Estimated by a model fitted to DFT

1. hexagonal Hf(10-11)/hexagonal MoN(10-10) stack: estimated r2SCAN+rVV10 interfacial work of separation 4.6 J m-2
2. cubic TaC(100)/hexagonal Re(0001) stack: estimated r2SCAN+rVV10 interfacial work of separation 3.6 J m-2
3. P4/mmm MnPt(110) on P43212 Cu2S(100): estimated r2SCAN+rVV10 (remark: this method failed a lab check: work of separation) interfacial work of separation 1.9 J m-2
4. tetragonal Ta3B2(100)/cubic YAg(110) stack: estimated r2SCAN+rVV10 interfacial work of separation 3 J m-2
5. Pnma CaTiO3(001) on Pbca ZnAs(010): estimated r2SCAN+rVV10 interfacial work of separation 0.7 J m-2
6. orthorhombic Pd7Se4(010)/rhombohedral MgAl2Se4(0001) stack: estimated r2SCAN+rVV10 (remark: this method failed a lab check: work of separation) interfacial work of separation 0.6 J m-2
7. cubic Ca(111)/hexagonal ScTe(10-10) stack: estimated r2SCAN+rVV10 interfacial work of separation 0.9 J m-2
8. R-3m Sr2NI(0001) on I-42m Cu2ZnGeSe4(101): estimated r2SCAN+rVV10 interfacial work of separation 0.4 J m-2
9. W(100) (Pm-3n)/cubic LuPd(110) stack: estimated r2SCAN+rVV10 interfacial work of separation 3.8 J m-2
10. Mo-terminated MoB2(0001) (rhombohedral MoB2 type)–W(110) interface: estimated r2SCAN+rVV10 (remark: this method has passed no lab check, and failed one on pairs that react) interfacial work of separation 6.3 J m-2
11. cubic PaAs(100)/cubic TiC(100) stack: estimated r2SCAN+rVV10 interfacial work of separation 1.7 J m-2
12. R-3m Bi(0001) on Fm-3m Na2O(110): estimated r2SCAN+rVV10 (remark: this method failed a lab check: work of separation) interfacial work of separation 0.5 J m-2